# ML estimates for known or invented materials (not first-principles results)

Ba5SnMo4O18 (C2, #5) by ML-DD-r2SCANH with spin-orbit coupling -> predicted E_gap 4.45 eV
Mn2HfSe6 (P-3m1) by ML-hybrid DFT (HSE06) -> predicted E_gap 0.00 eV
Ba4O2(SO4)(OH)2 (P2_1, #4) by ML-hybrid DFT (HSE06) -> predicted E_gap 5.71 eV
KAsNb2O7 (P-1, #2) by ML-hybrid DFT (HSE06) -> predicted E_gap 3.79 eV
BiGaV2P6 (P2_1/m, #11) by ML-hybrid DFT (HSE06) -> predicted E_gap 0.00 eV
Bi3SnTe4S4 (Cm, #8) by ML-hybrid DFT (HSE06) -> predicted E_gap 0.03 eV
Na2Pb3ThTe6 (C2/m, #12) by ML-hybrid DFT (HSE06) -> predicted E_gap 2.02 eV
K2SrI2Cl2 (I4/mmm, #139) by ML-hybrid DFT (HSE06) -> predicted E_gap 5.12 eV
CrMoSSe3 (P3m1, #156) by ML-hybrid DFT (HSE06) -> predicted E_gap 0.21 eV
Na2LiNb3Te3O18 (R3, #146) by ML-hybrid DFT (HSE06) -> predicted E_gap 3.91 eV
Rb4Th3U3Se16 (C2, #5) by ML-hybrid DFT (HSE06) -> predicted E_gap 1.43 eV
Ca3BiMn4O12 (Pm, #6) by ML-hybrid DFT (HSE06) -> predicted E_gap 0.00 eV
Mg2CoB6 (Pbam, #55) by ML-hybrid DFT (HSE06) -> predicted E_gap 0.00 eV
PbSnO4 (P2/c, #13) by ML-GW (G0W0@HSE06) -> predicted E_gap 2.18 eV
KNaCu2I4 (I222, #23) by ML-hybrid DFT (HSE06) -> predicted E_gap 3.51 eV
LaGa3O3 (P-42_1m, #113) by ML-hybrid DFT (HSE06) -> predicted E_gap 0.00 eV
Sr4Zr3SiO12 (P4/mmm, #123) by ML-hybrid DFT (HSE06) -> predicted E_gap 4.49 eV
Cs2Ag2US4 (C2/m) by ML-hybrid DFT (HSE06) -> predicted E_gap 2.18 eV
C6H6Br3N (I-4) by ML-hybrid DFT (HSE06) -> predicted E_gap 4.25 eV
Mg7Ti2O11 (P2_1, #4) by ML-hybrid DFT (HSE06) -> predicted E_gap 5.11 eV
NdWN3 (Pca21) by ML-hybrid DFT (HSE06) (remark: 4f levels left out) -> predicted E_gap 1.81 eV
O15P10N4 (P-1) by ML-hybrid DFT (HSE06) -> predicted E_gap 5.65 eV
CuZn5Al (I-4m2) by ML-hybrid DFT (HSE06) -> predicted E_gap 0.00 eV
NaLiMgSn (F-43m, #216) by ML-hybrid DFT (HSE06) -> predicted E_gap 0.22 eV